Properties predicted by machine learning for materials that may not exist (not first-principles results)

| crystal | symmetry | system | theory | formation energy [eV] |
|---|---|---|---|---|
| CaLaIrCu | Cmmm | neutral La vacancy, La-rich | ML-r2SCAN | 2.96 |
| triclinic C15SnO32 | P1 | neutral vacant oxygen site (Va_O), in the oxygen-rich limit | ML-r2SCAN | 2.13 |
| triclinic La8LuSc7PAsSe12S8Br2 | P1 | neutral vacant bromine site (Va_Br), in the bromine-rich limit | ML-r2SCAN | 3.80 |
| tetragonal SrY2Cr6Si3 | P42/nnm | neutral vacant yttrium site (Va_Y), in the yttrium-rich limit | ML-r2SCAN | 2.97 |
| rhombohedral AgPt4S8 | R-3m | neutral vacant platinum site (Va_Pt), in the platinum-rich limit | ML-r2SCAN | 1.85 |
| monoclinic Sn6AsSe3S2 | C2/m | neutral vacant tin site (Va_Sn), in the tin-rich limit | ML-r2SCAN+rVV10 | 0.24 |
| tetragonal La4Sn2Bi | I-42d | neutral vacant bismuth site (Va_Bi), in the bismuth-rich limit | ML-r2SCAN | 3.76 |
| cubic ScAl2 | Fd-3m | neutral vacant aluminum site (Va_Al), in the aluminum-rich limit | ML-r2SCAN | 2.15 |
| Ga4Si3NiSn3Rh | Pm | neutral Ga vacancy, Ga-rich | ML-r2SCAN+rVV10 | 0.93 |
| PbSnS2 | P21/c | neutral Pb vacancy, Pb-rich | ML-r2SCAN+rVV10 | 2.45 |
| rhombohedral CsLaS2 | R-3m | neutral vacant cesium site (Va_Cs), in the cesium-rich limit | ML-r2SCAN+rVV10 | 3.95 |
| HfZrC | P3m1 | neutral C vacancy, C-rich | ML-r2SCAN | 2.95 |